* tetragonal Bi1 Cu1 Se2 [I-42d], (110) slab: ML-RPBE adsorption energy of H by RPBE 0.5 eV
* tetragonal Ag2 Be1 Se4 Sn1 [I-42m], H at an interstitial site, growth conditions giving the lowest defect formation energy: ML-r2SCAN+rVV10 with HSE06 band edges (remark: further charges may be stable) formation energy with Fermi level in mid gap 1.3 eV
* nickel disilicide/diamond(111): ML-r2SCAN with HSE06 band edges (remark: this method failed a lab check) electron barrier 4.4 eV
* a-Si37.7Mg1.2O30.6N30.6: ML-r²SCAN (remark: a learned potential made the glass) static dielectric constant 6.4
* VSn2/CdZnTe2(001): ML-r²SCAN interface energy 0.6 J/m²
* cubic calcium sulfide (100)/tetragonal tin dioxide (110) interface: ML-r2SCAN+rVV10 with HSE06 band edges valence offset (film less substrate) 2.3 eV
* Zn0.8125Cd0.1875Se0.3125Te0.6875/AlAs on ZnTe(110): ML-HSE06 + spin-orbit coupling (remark: this method failed a lab check) electron barrier from the first layer into the second -0.1 eV
* monoclinic Al1 N1 Ti3 [C2/m], N vacancy diffusion, path: the easiest: ML-r2SCAN on a learned potential's paths migration barrier 2.9 eV
* ScNiGa2/α-Ga2O3(0001): ML-r2SCAN with HSE06 band edges (remark: this method failed a lab check) electron barrier 0.0 eV
* nickel(001)/molybdenum trioxide (100): ML-r2SCAN+rVV10 with HSE06 band edges electron barrier 0.4 eV
* monoclinic Ru2 Si1 [Cm], (11-1) slab: ML-r²SCAN surface energy 2.4 J/m²
* amorphous zinc germanium indium gallium oxide (Zn0.51Ge0.27In0.17Ga0.05O1.38): ML-r2SCAN+rVV10 (remark: a learned potential made the glass) Young's modulus 89 GPa
* rhombohedral Co1 Ni5 Y2 [R3m], (10-17) slab: ML-r²SCAN work function 3.5 eV
* monoclinic Ir2 Si1 [C2/m], (10-1) slab: ML-r²SCAN work function 5.1 eV
* rhombohedral Ca2 Mg6 P6 Sn1 [R-3], (01-12) slab, from the bulk band edges: ML-HSE06 ionization potential 4.3 eV
* amorphous SiO2/HfO2 interface modified by an oxide layer of 50 at.% S and 50 at.% Te on a cation basis: ML-r²SCAN (remark: a learned potential made the glass; this method failed a lab check; the HfO2 is largely crystalline) threshold shift -0.93 V